Predictions of a model fitted to DFT for possibly hypothetical materials (not calculations):

Calculations on monoclinic Sc6PSe3Te2 [#12] with ML-DFT (r2SCAN) yield a lowest plasmon energy of 18 eV.